Estimates, from a fitted model

# ML-estimated band gap [electron-volts]; ML-estimated thermal conductivity [W/m·K]; ML-estimated enthalpy of formation from the elements [eV/atom]; ML-estimated bulk modulus [GPa]
Rb$_{2}$SnI$_{0.1}$Br$_{5.9}$ | 2.8 0.58 -1.44 12
Cs2Zn3Te4 | 2.7 0.76 -0.86 22
Al$_{0.42}$Y$_{0.58}$N | 3.2 4.47 -1.71 150
Ag1 As2 Bi3 Se2 | 0.28 0.66 -0.15 45
Ag2 Si1 Te4 Zn1 | 1.6 0.69 -0.24 43
Zn$_{4}$B$_{6}$S$_{0.9}$Se$_{0.1}$O$_{12}$ | 6.2 10.2 -2.37 180
Cs$_{2}$Ge$_{1.88}$Sn$_{0.12}$S$_{5}$ | 2.9 0.75 -0.95 15
K$_{1.8}$Li$_{0.2}$VAgSe$_{4}$ | 1.4 0.68 -0.88 19